crystal & symmetry & functional & remark & top optical phonon [cm-1] \\
\hline
Ba$_3$Na$_6$P$_4$S$_{16}$ & R3m & ML-r²SCAN & without LO-TO splitting & 582 \\